Rough figures, taken from calculations and perturbed at random

Compound; Symmetry; System; Theory; Result
m-HfO2; -; hafnium–oxygen divacancy; approximate DFT-HSE06; ε(2-/3-) − Ev 5.28 eV
alpha-Al2O3; -; substitutional F on the O site neighboring a missing O atom; approximate DFT-HSE06; complex binding energy for neutral pair from neutral constituents (isolated defects minus complex) 1.58 eV
diamond cubic Si; Fd-3m; B on Si's site next to P on Si's site; approximate DFT-HSE06; complex binding energy for B_Si[-] + P_Si[+] → (B_Si–P_Si)[0] (isolated defects minus complex) 0.18 eV
4H-SiC; P63mc; N on C's site next to Ti on Si's site; approximate DFT-HSE06; complex binding energy for EF = Ev + Eg/2 (isolated defects minus complex) 0.81 eV